According to ML-r2SCAN, SrNb on Al$_{2}$O$_{3}$ (remark: a learned potential made the glass) has an unrelaxed work of separation of 2.4 J m⁻².

According to ML-r2SCAN and r2SCAN+rVV10, trigonal NaLiIn$_{2}$Se$_{2}$S$_{2}$ [No. 164] has a static dielectric constant ε$_{0}$ of 15.

At the ML-r2SCAN level, the orthorhombic Co$_{3}$Ir$_{5}$(010) surface [No. 38] shows a workfunction of 5.1 eV.

At the ML-r2SCAN+rVV10 level, the NbCoTe$_{4}$ bilayer (remark: this method failed a lab check) shows a W$_{sep}$ of 0.36 J m⁻².

According to ML-r2SCAN, the interchange of one Cr atom and one Ag atom in tetragonal CrAgAl$_{2}$ [No. 99] (charge: 0) has a formation energy of a close antisite pair of 0.6 eV.

According to ML-r2SCAN+rVV10, monoclinic Sr$_{4}$Pt$_{2}$Sb$_{5}$ [No. 10] has an intraband plasma frequency of 3.2 eV.

According to ML-r2SCAN, tetragonal Tm$_{2}$GaAlC [No. 123] (remark: 4f levels left out) has an estimated band gap of 0.0 eV.

At the ML-r2SCAN+rVV10 level, monoclinic Mg$_{2}$HgBa$_{2}$Te$_{5}$ [No. 5] shows a ΔE$_{f}$ of -1.3 eV/atom.

At the ML-r2SCAN level, BeIn2SiS4 [P2/c] (at 300 K) shows an isotope-pure lattice thermal conductivity (LTC) of 0.7 W m-1 K-1.

At the ML-r2SCAN level, the orthorhombic AsGeSn(131) surface [No. 63] shows a ΔE$_{ads}$(NH$_{3}$) at the r²SCAN level of -0.8 eV.

At the ML-r2SCAN level, the (001) surface of GdNb3O9 [C2/m] shows a surface formation energy of 0.9 J m⁻².

According to ML-HSE06+SOC, the interface of In$_{0.375}$Al$_{0.625}$As$_{0.4375}$Sb$_{0.5625}$ with InAs$_{1-x}$P$_{x}$ (x = 0.625) grown on Zn$_{0.75}$Mg$_{0.25}$Te(110) (remark: this method failed a lab check) has a ΔE$_{c}$ (second layer relative to the first layer) of -0.9 eV.

At the ML-HSE06 level, Tutton salt Rb$_{2}$Mg(SeO$_{4}$)$_{2}$·6H$_{2}$O shows an electronic part of the relative permittivity (ε$_{el}$) of 2.2.

According to ML-r2SCAN, Y2NbPt3Sc4 [P21/m] has a ΔE$_{f}$ of -0.9 eV/atom.

According to ML-r2SCAN, a neutral Sb vacancy (VSb) in orthorhombic NbSb$_{3}$ [No. 59] (Sb-rich) has a formation enthalpy of 1.6 eV.

According to ML-r2SCAN on a learned potential's paths, O vacancy migration in orthorhombic SrTiO$_{3}$ (STO) [No. 62] (ion charge: -2, path: the easiest) has a barrier height for migration of 0.5 eV.

At the ML-r2SCAN level, non-crystalline Nb$_{0.56}$Zr$_{0.26}$Hf$_{0.18}$O$_{2.28}$ (remark: a learned potential made the glass) shows an ε$_{s}$ of 22.

At the ML-r2SCAN level, orthorhombic YVRh$_{2}$Bi$_{2}$ [No. 31] shows a valence-band hole effective mass of 1.0 m0.

According to ML-r2SCAN, a dilute Ba solute in Al [Fm-3m] has an E$_{sol}$ relative to the pure solute element of 3.2 eV.

According to ML-r2SCAN, the trigonal Ga$_{2}$MnTa$_{3}$(0001) surface [No. 156] has a surface formation energy of 2.2 J m⁻².

At the ML-r2SCAN level, tetragonal Tb$_{2}$YSe [No. 129] shows a modulus of rigidity of 35 GPa.

At the ML-r2SCAN+rVV10 level, orthorhombic BiBrF$_{2}$ [No. 62] shows a modulus of rigidity of 19 GPa.

At the ML-r2SCAN level, the rhombohedral PbLaO$_{3}$(0001) surface [No. 148] shows an IP of 4.7 eV.

At the ML-r2SCAN+rVV10 level, the Sn(100)–B-terminated W$_{2}$B(001) interface (remark: this method failed a lab check) shows an ideal work of separation of 1.8 J m⁻².